Approximate values: calculated results with some random noise added.

In approximate PBE0, the binding energy Eb ((N_O-V_O)[6+] from N_O[4+] + V_O[2+], positive = bound) associated with N at the O position paired with an O-site vacancy (N_O–V_O) in cubic Y2O3 (remark: N_O–v_O(+6) has rearranged away from the named sites; N_O–v_O(+6) may not be converged) is -2.19 eV.
Next is GeTe(110) [Fm-3m] on a SiO2(01-11) [P3221] substrate, where approximate r2SCAN+rVV10 with HSE06 band edges puts the VBM of the film relative to the substrate at about 4.2 eV.
Estimated three-dimensional migration energy for Si migration by the vacancy mechanism in BAs (F-43m, zinc-blende, on B's site, paired with a vacancy of B, charge -2) (approximate DFT-HSE06): 4.0 eV.
For InSb0.25As0.75/GaSb on GaSb(001), the CBM of the second layer relative to the first layer at the approximate HSE06 with spin–orbit coupling level of theory is about 0.7 eV.
For a film of Al(100) [Fm-3m] on La2Sn2O7(100) [Fd-3m] (remark: this method failed a lab check: a barrier's change between two metals on one substrate), approximate r2SCAN+rVV10 with HSE06 band edges gives the Schottky barrier height for electrons as about 0.75 eV.
As for Ge at the Zr position paired with an O-site vacancy (Ge_Zr–V_O) in monoclinic ZrO2, the metastable ε(+/0) − Ev with approximate DFT-HSE06 comes out at about 3.0 eV.
Estimated segregation energy from bulk Al0.25Ga0.75N for F as an interstitial at the interface of Al0.25Ga0.75N on GaN(0001) (2.85×10¹⁴ per cm²) (approximate DFT-HSE06): -0.1 eV.
We report the approximate r2SCAN+rVV10 with HSE06 band edges CBM of the film relative to the substrate for P4/nmm LaCuOS(001) on R-3m Ba3P2O8(0001) as -1.48 eV.
Entry for the Re impurity in Mo at T = 600 K: approximate DFT-r2SCAN solute segregation energy at the strongest trapping site = -0.94 eV.
The short answer is that the approximate r2SCAN (VASP, on a learned potential's structure, cutoff ev: 450, mesh ang: 56) ΔE_seg per defect for a Σ11(113) grain boundary in Cu with its tight atom taken out, in a 2-fold cell is about -0.01 eV.
The value we adopt for the approximate DFT-r2SCAN unrelaxed interfacial separation energy per unit area of a crystalline MoZrN2 gate electrode on HfSiO4, interfacial oxygen 2 nm⁻² (remark: a learned potential made the glass) is 2.95 J/m².
The approximate DFT-r2SCAN result for the energy on the substitutional site in the first atomic layer of Ge relative to the main interface site of substitutional Al on Ge or Si sites at the Ge/Si(110) interface (1.59×10¹⁴ per cm²) is 0.1 eV.
We report the approximate DFT-r2SCAN migration barrier in the (0 0 1) plane for Mo migration by the interstitial mechanism in WSe2 (P63/mmc, bulk 2H, charge +1, unpaired electrons: 5) as about 0.64 eV.
[approximate DFT-HSE06] The binding energy Eb (EF at the VBM, positive = bound) for Ge at the Si position paired with Hf at the Si position (Ge_Si–Hf_Si) in β-Si3N4 (P63/m) is about -0.19 eV.
With approximate DFT-r2SCAN, the metastable ε(0/-) − Ev for Sr at the La position paired with an Al-site vacancy (Sr_La–V_Al) in rhombohedral perovskite LaAlO3 (remark: the host may rearrange around Sr_La–v_Al(0)) is about 0.7 eV.
Method: approximate DFT-r2SCAN; property: partitioning energy (bulk Al0.25Ga0.75N minus bulk GaN); structure: Be replacing Al or Ga at the interface of Al0.25Ga0.75N grown on GaN(0001) (2.85×10¹⁴ per cm²); value: about -0.05 eV.
Approximate DFT-HSE06 | Br at the Te position paired with a Cd-site vacancy (Br_Te–V_Cd) in zinc-blende CdTe (F-43m) | binding energy Eb (neutral defects, positive = bound) | 2.1 eV
As for SrSi on ZnSe(110) (remark: this method failed its lab check), the Schottky barrier height for holes with approximate r2SCAN with HSE06 band edges comes out at 2.21 eV.
